# Approximate values from a learned model for real and hypothetical materials

Crystal	Symmetry	System	Functional	Migration barrier [eV]
Li2Ho2Sc2TeO10	P21/c	Li migration by the interstitial mechanism, charge: 1, path: the easiest	ML-r2SCAN on a learned potential's paths	0.4
Ta2NdO6F	Imma, #74	V_{F} migration, ion charge: -1, path: the easiest	ML-HSE06 on a learned potential's paths	1.7
V2NbTi3As4N3	Pm-3m, #221	Vac_{As} migration, path: the easiest	ML-r2SCAN on a learned potential's paths	0.9
AlLaN2	Pmc2_1, #26	nitrogen hopping between interstitial positions, path: the easiest	ML-HSE06 on a learned potential's paths	1.2
Ga4BaSe6	Pnnm, #58	selenium hopping between interstitial positions, path: the easiest	ML-HSE06 on a learned potential's paths	0.7
Ba2CaCrN4	Fddd	Ca migration by the vacancy mechanism, charge: 2, path: the easiest	ML-r2SCAN on a learned potential's paths	2.4
ScMg2Sr2LiN4	P2_1/c, #14	V_{Li} migration, ion charge: 2, path: the easiest	ML-r2SCAN on a learned potential's paths	1.3
PdCuSrF6	C2, #5	fluorine hopping between interstitial positions, ion charge: -1, path: the easiest	ML-HSE06 on a learned potential's paths	0.4
Hg5LiCl11	C2/m, #12	V_{Li} migration, ion charge: 1, path: the easiest	ML-HSE06 on a learned potential's paths	1.0
MnSe (manganese(II) selenide)	Fm-3m, #225	V_{Se} migration, ion charge: -2, path: the easiest	ML-HSE06 on a learned potential's paths	1.4
BTaO4	C2/m, #12	V_{O} migration, ion charge: -2, path: the easiest	ML-r2SCAN on a learned potential's paths	1.1
ordered In0.25Al0.75As	P-43m, #215	aluminum hopping between interstitial positions, ion charge: 3, path: the easiest	ML-r2SCAN on a learned potential's paths	1.4